Estimated by a model fitted to DFT

1. hexagonal NbN(10-10)/Rb2P3(111): ML-predicted r2SCAN+rVV10 (remark: this method failed a lab check: work of separation) ideal work of separation 0.78 J m⁻²